Estimated by a model fitted to DFT

crystal	method	remark	work of separation [J m-2]
Fm-3m Co(111) on Fddd Sc2Se3(001)	surrogate r2SCAN+rVV10	this method failed a lab check: work of separation	1.44
CoAl(110)/Mo5Si3(101) stack	surrogate r2SCAN+rVV10	this method has passed no lab check, and failed one on pairs that react	3.99
Fe(100)/Pd(111) interface	surrogate r2SCAN+rVV10	-	4.24
Pd7Se2(10-1)/LaSn3(100) interface	surrogate r2SCAN+rVV10	-	2.56